Compound	Theory	Remark	Formation energy [eV/atom]
a-Si₀.₇Al₀.₁₈Ti₀.₁₂O₁.₉₁	ML-r²SCAN	a learned potential made the glass	-3.0
amorphous Si73Al21Ti6 oxynitride with 35% N	ML-r²SCAN	a learned potential made the glass	-2.2